Estimated by a model fitted to DFT

β-trisilicon tetranitride [P63/m], complex of the lithium interstitial and a zinc atom occupying a silicon lattice site (Li_i–Zn_Si)
functional: ML-predicted HSE06 hybrid DFT
remark: shallow levels aren't counted
transition level below conduction band (+1/0): 5.72 eV

aluminium nitride, complex of a tin atom occupying an aluminum lattice site and a scandium atom occupying an aluminum lattice site (SnAl–ScAl)
functional: ML-predicted HSE06 hybrid DFT
remark: shallow levels aren't counted
transition level below conduction band (+1/-1): 1.24 eV

hafnium zirconate [Pc], complex of the hydrogen interstitial and an antimony atom occupying a zirconium lattice site (H_i–Sb_Zr), alloy in an ordered configuration
functional: ML-estimated HSE06 hybrid DFT
remark: shallow levels aren't counted
transition level below conduction band (+2/0): 1.93 eV

indium monophosphide, complex of the sodium interstitial and the hydrogen interstitial (Na_i–H_i)
functional: surrogate HSE06 hybrid DFT
remark: shallow levels aren't counted
transition level below conduction band (+2/0): 0.48 eV

elemental silicon, complex of the iron interstitial and a substitutional silver dopant (Fe_i–Ag_Si)
functional: estimated HSE06 hybrid DFT
remark: shallow levels aren't counted
transition level below conduction band (+1/0): 0.61 eV

sapphire (aluminum(III) oxide), complex of a gallium atom occupying an aluminum lattice site and a bromine atom occupying an oxygen lattice site (GaAl–BrO)
functional: surrogate HSE06 hybrid DFT
remark: shallow levels aren't counted
transition level below conduction band (+3/+2): 8.03 eV